Machine-learning estimates, not calculations

Calculations on a single O interstitial as a nearest neighbour of one La atom in place of a host Hf atom in m-HfO2 with ML-predicted HSE06 (remark: shallow levels aren't counted) yield a 0/-1 thermodynamic level (from VBM) of 1.26 eV.

Calculations on Sc at a site normally held by Si as a nearest neighbour of the O-on-C substitution in 4H-SiC with ML-HSE06 (remark: shallow levels aren't counted) yield a thermodynamic charge transition level (0/-1) from the valence band of 2.76 eV.